Machine-learning estimates, not calculations

formula; symmetry; system; functional; remark; ε(0/+1) − Ev [eV]
alpha-Al2O3; R-3c; Cl on O's site next to Na on Al's site; estimated DFT-HSE06; shallow levels aren't counted; 1.14